Estimated by a model fitted to DFT

Task: estimate the ML-predicted r2SCAN+rVV10 result for MgMoN₂(0001) deposited on Li₂O(111).
Answer: interfacial work of separation 2.75 J/m²

Task: estimate the ML-predicted r2SCAN+rVV10 result for P4/mmm NbRu(101) on I4/mmm MoSi2(110).
Answer: interfacial work of separation 4.57 J/m²

Task: estimate the ML-predicted r2SCAN+rVV10 result for Li(110) deposited on monoclinic MoO₂(010).
Answer: interfacial work of separation 2.5 J/m²

Q: What does ML-predicted r2SCAN+rVV10 give for P42/mnm IrO2(101) on P63/mmc Er(0001)?
A: The interfacial work of separation is 5.79 J/m².

Q: What does ML-predicted r2SCAN+rVV10 give for Mg(0001) deposited on ZnO(101̄0) (remark: this method failed a lab check: work of separation)?
A: The interfacial work of separation is 1.82 J/m².

Task: estimate the ML-predicted r2SCAN+rVV10 result for Fe₃Si(100) deposited on GdSb(100).
Answer: interfacial work of separation 2.7 J/m²

Task: estimate the ML-predicted r2SCAN+rVV10 result for Ba₂Nb₅O₉(001) deposited on TiTc(110).
Answer: interfacial work of separation 2.18 J/m²

Q: What does ML-predicted r2SCAN+rVV10 give for Pt₅Se₄(001) deposited on Ta₃S₂(010)?
A: The interfacial work of separation is 0.46 J/m².

Task: estimate the ML-predicted r2SCAN+rVV10 result for F-43m GaAs(110) on R3c BiFeO3(11-20).
Answer: interfacial work of separation 1.43 J/m²

Q: What does ML-predicted r2SCAN+rVV10 give for OsP₂(010) deposited on Lu₂WO₆(001)?
A: The interfacial work of separation is 1.32 J/m².

Q: What does ML-predicted r2SCAN+rVV10 give for I4/mcm Hf2Si(211) on Pnma PdSi(101)?
A: The interfacial work of separation is 3.18 J/m².

Task: estimate the ML-predicted r2SCAN+rVV10 result for TiRe(111) deposited on CuAl₂(101).
Answer: interfacial work of separation 5.02 J/m²

Task: estimate the ML-predicted r2SCAN+rVV10 result for Fd-3m C(110) on P-4m2 CdZnTe2(100) [zincblende (110)].
Answer: interfacial work of separation 1.49 J/m²

Q: What does ML-predicted r2SCAN+rVV10 give for Cr(110)/MgB-terminated MgB₂(101̄4) (remark: this method has passed no lab check, and failed one on pairs that react)?
A: The interfacial work of separation is 3.18 J/m².

Q: What does ML-predicted r2SCAN+rVV10 give for V₂AlC(101̄0) deposited on SrCuAs(101̄0) (remark: this method failed a lab check: work of separation)?
A: The interfacial work of separation is 0.94 J/m².

Task: estimate the ML-predicted r2SCAN+rVV10 result for P213 CoSi(111) on P-3m1 ZrS2(0001) (remark: this method failed a lab check: work of separation).
Answer: interfacial work of separation 1.81 J/m²